Estimated by a model fitted to DFT

According to ML-predicted HSE06, a pair made of a Mg atom occupying a C lattice site and a Sc atom occupying a Si lattice site in 4H-silicon carbide in P63mc (remark: shallow levels aren't counted) has a transition level above valence band (+3/+2) of 0.13 eV. At the ML-HSE06 level, a pair made of a K atom occupying a Sn lattice site and a S atom occupying an O lattice site in alpha-stannous oxide in P4/nmm (remark: shallow levels aren't counted) shows a transition level above valence band (+1/0) of 0.33 eV. According to ML-estimated HSE06, a pair made of a S atom occupying an O lattice site and an O interstitial in monoclinic gallia (remark: shallow levels aren't counted) has a transition level above valence band (0/-2) of 3.34 eV. According to ML-HSE06, a pair made of a Sr atom occupying a Si lattice site and the O interstitial in β-silicon nitride (remark: shallow levels aren't counted) has a transition level above valence band (0/-1) of 1.76 eV. At the ML-estimated HSE06 level, a pair made of Ag on a lattice site and Sc on a lattice site in carbon in Fd-3m (remark: shallow levels aren't counted) shows a transition level above valence band (+2/+1) of 0.52 eV. According to ML-HSE06, a pair made of a Br atom occupying an O lattice site and a P atom occupying a Be lattice site in wurtzite beryllia (remark: shallow levels aren't counted) has a transition level above valence band (-2/-4) of 9.18 eV. At the ML-predicted HSE06 level, Ga on Zr's site next to interstitial Na in HfZrO4 in Pc (an ordered alloy) (remark: shallow levels aren't counted) shows a transition level above valence band (+1/0) of 0.63 eV. At the ML-estimated HSE06 level, a pair made of an As vacancy defect and the N interstitial in zinc-blende aluminum arsenide in F-43m (remark: shallow levels aren't counted) shows a transition level above valence band (-1/-2) of 1.97 eV.